SnIn4As4Se (R3m, rhombohedral), La_Sn, in the growth regime where the defect forms most readily by ML-r2SCAN+rVV10 with HSE06 band edges (remark: further charges may be stable) → formation energy with Fermi level in mid gap 1.71 eV
AlMoF6 (Fm-3m, cubic) by ML-HSE → electronic permittivity 2.09
BaInBi (Pnma, orthorhombic), (1 0 2) surface by ML-r2SCAN+rVV10 → surface energy 0.56 J/m2
fcc Au (111)/orthorhombic Ni3B (010) stack by ML-r2SCAN+rVV10 (remark: this method failed a lab check) → work of separation 3.50 J/m²
LuMg2SbO6 (R3, rhombohedral), (0001) surface by ML-r²SCAN → surface energy 1.37 J/m2
Sc3Si5 on BP(110) by ML-r²SCAN → interface energy 0.90 J/m²
bilayer of TaIrTe4 by ML-r2SCAN+rVV10 (remark: this method failed a lab check) → work of separation 0.353 J/m²
CaTe2O5 (P21/c, monoclinic), Cl_O by ML-r2SCAN with HSE06 band edges (remark: further charges may be stable) → transition level above valence band (+1/0) 2.66 eV
SrCo2SnGe (P4/nmm, tetragonal) by ML-r²SCAN → shear modulus 42.6 GPa
Zr2TiZnN (P4/mmm, tetragonal), (1 0 0) surface by ML-r²SCAN → work function 3.47 eV
W (110) coating on BeO (11−20) (wurtzite type) by ML-r2SCAN+rVV10 with HSE06 band edges → electron barrier 5.04 eV
WSeO (R3m, rhombohedral), Se_i, in the growth regime where the defect forms most readily by ML-r2SCAN+rVV10 with HSE06 band edges (remark: further charges may be stable) → formation energy with Fermi level in mid gap 4.60 eV
Hg2O5F2 (Cm, monoclinic) by ML-r2SCAN+rVV10 → predicted band gap 0.87 eV
Sr3Co2O4F2 (I4/mmm) by ML-r2SCAN+U and HSE06 → electronic permittivity 3.53
amorphous Al0.55Mg0.35Zr0.1Ox by ML-r2SCAN with HSE06's shift (remark: a learned potential made the glass; this method failed a lab check) → predicted Tauc gap 5.49 eV
Pb (111) coating on Sr-terminated SrHfO3 (010) (orthorhombic perovskite type) by ML-r2SCAN+rVV10 (remark: this method failed a lab check) → work of separation 0.54 J/m²